Surrogate-model predictions for real and hypothetical materials (not simulated directly).

FrRb7Zn4Sn4Se16 [Fddd]
functional: ML-r2SCAN+rVV10
isotropic average of the lattice thermal conductivity tensor at 300 K without isotopic disorder (phonon Boltzmann equation, r2SCAN meta-GGA): 0.323 W/(m·K)

RbBaTiTaO6 [#205]
functional: ML-r2SCAN
remark: without LO-TO splitting
highest phonon wavenumber at q = 0 (without LO–TO splitting): 815 cm^-1

glassy 87.6MgO-12.4La2O3 (mol%)
functional: ML-r2SCAN
remark: a learned potential made the glass
static relative permittivity εr: 14.7

a-GaAcO3/silicon interface
functional: ML-r2SCAN with hybrid band edges
remark: a learned potential made the glass; this method failed a lab check
conduction-band offset ΔEc (barrier for electrons): 0.95 eV

ZnTiN2 [P-4m2], (113) surface
functional: ML-r2SCAN
surface energy σ: 2.01 J m⁻²

(10-10)-oriented Sr5Ni5B5N3O2 surface [#194]
functional: ML-RPBE
E_ads(N) from RPBE: 0.13 eV

Sr3Pd8Zn [R3m]
functional: ML-r2SCAN
free-carrier plasma frequency: 2.97 eV

dicalcium nitride/ML MoSSe (Se side down) contact
functional: ML-r2SCAN+rVV10 with HSE06 band edges
remark: this method failed a lab check
Schottky barrier Φn: 0.44 eV

MgScAl8Pt [#38]
functional: ML-r2SCAN
bulk modulus B: 93 GPa

W4Tc [#87]
functional: ML-r2SCAN, quasi-harmonic to first order
average linear CTE at 300 K (r2SCAN): 4.8 ppm/K

amorphous As34Si20S46
functional: ML-r2SCAN+D3
remark: a learned potential made the glass
estimated Eg excluding tail states: 2.15 eV

CsVB2O6 [#36], calculated at 300 K
functional: ML-r2SCAN
κ_lat without phonon-isotope scattering: 1.40 W/(m·K)

Pa2O5 (2L)
functional: ML-r2SCAN+rVV10
remark: this method failed a lab check
interlayer separation energy: 0.480 J m⁻²

Sr6Mn3GaSn2Pt8 [#119]
functional: ML-r2SCAN
bulk modulus B: 78 GPa

glassy Zr0.68Si0.26Al0.06O0.924N0.697
functional: ML-r2SCAN
remark: a learned potential made the glass
static relative permittivity εr: 21.2

PtAs2 (platinum diarsenide) [#166], (0001) slab
functional: ML-r2SCAN+rVV10
surface energy σ: 0.58 J m⁻²